Properties predicted by machine learning (not calculations)

tetragonal thallium indium ditelluride (110)/trigonal Ge2As2Te5(0001) interface by ML-r2SCAN+rVV10 (remark: this method failed a lab check) → work of separation 0.3 J/m²
SnSrBa2Se4 (P-1) by ML-DD-r2SCANH with spin-orbit coupling → predicted band gap 2.5 eV
interface of GaAs1−xSbx (x = 0.6875) with Al0.875Ga0.125As0.0625Sb0.9375 grown on In0.875Al0.125As(001) by ML-HSE06 + SOC (remark: this method failed a lab check) → electron barrier from the first layer into the second 0.6 eV
ordered Zr0.5Ti0.5TaCu6S8 (P-4m2) by ML-r2SCAN (remark: without LO-TO splitting) → top optical phonon 447 cm-1